Calculated results with some random noise added

{"formula": "HfZrO4", "sg": "Pc", "case": "Mg on Hf's site next to Ti on Hf's site, an ordered alloy", "xc": "approximate HSE06", "trap level Et − Ev (-3/-4) [eV]": 5.44}
{"formula": "sapphire (aluminum(III) oxide)", "case": "carbon–zirconium defect pair (CO–ZrAl)", "xc": "approximate HSE06", "remark": "C_O–Zr_Al(-2) is lower with its parts further apart; C_O–Zr_Al(-2) has rearranged away from the named sites; the host may rearrange around C_O–Zr_Al(-2); C_O–Zr_Al(-3) has rearranged away from the named sites; the host may rearrange around C_O–Zr_Al(-3)", "trap level Et − Ev (-2/-3) [eV]": 8.1}
{"formula": "polar orthorhombic hafnium(IV) oxide", "sg": "Pca21", "case": "nitrogen–yttrium defect pair (NO–YHf)", "xc": "approximate HSE06", "trap level Et − Ev (+2/+1) [eV]": 1.63}